formula  functional  remark  work of separation [J/m²]
YGe₃ (001) on top of Mg (0001)  ML-r2SCAN+rVV10  this method failed a lab check  1.4
NaCl (100) on top of tetragonal BaTiO₃ (100), coincidence cell 2  ML-r2SCAN+rVV10  this method failed a lab check  0.8
HfSiO₄ (110) on top of LaPb₃ (100)  ML-r2SCAN+rVV10  this method failed a lab check  1.0
Zr (0001) on top of TiN (100)  ML-r2SCAN+rVV10  this method failed a lab check  3.0
LuVO₄ (110) on top of CaMg₂N₂ (0001), coincidence cell 2  ML-r2SCAN+rVV10  this method failed a lab check  0.9
Zr (0001) on top of W₅Si₃ (101)  ML-r2SCAN+rVV10  this method failed a lab check  4.5
OsP₂ (101) on top of MgH₂ (100)  ML-r2SCAN+rVV10  this method failed a lab check  1.7
AgAlS₂ (110) on top of Pd (100)  ML-r2SCAN+rVV10  this method failed a lab check  2.1